# A fitted model's guesses for possibly hypothetical materials

We ran ML-r2SCAN+rVV10 on Ba₃OSe₂ (Pnma, #62) and found that its hole mass is 1.7 m_e.
We ran ML-r2SCAN+rVV10 on SmSBr (R-3m, #166) and found that its hole mass is 1.2 m_e.
When a neutral Sn vacancy in AgPdSn (F-43m) (Sn-rich) is calculated with ML-LDA, the formation energy is 1.7 eV.
We ran ML-r2SCAN with hybrid band edges on the amorphous Al₂Ti₂O₇/3C-SiC insulator-semiconductor interface (remark: a learned potential made the glass; this method failed a lab check) and found that its electron barrier is 1.2 eV.
We ran ML-HSE06 on the Zn₃K₂S₄(010) surface (Ibam, #72) (from the bulk band edges) and found that its ionization energy is 5.8 eV.
We ran ML-r2SCAN on the crystalline Nb₃HfN₄–amorphous HfO₂ interface (remark: a learned potential made the glass; this method failed a lab check) and found that its effective work function is 3.7 eV.
When the PaScRb₂Se₄(001) surface (P2/m, #10) is calculated with ML-r2SCAN+rVV10, the work function is 1.9 eV.
When the (103) surface plane of HgGa₂S₄ (mercury gallium sulfide) (I-4, #82) is calculated with ML-r2SCAN+rVV10, the surface energy is 0.7 J/m².